compound & space group & theory & predicted E_gap [eV] \\
\hline
PaMgO3 & P2_1/c & ML-HSE06 & 2.1 \\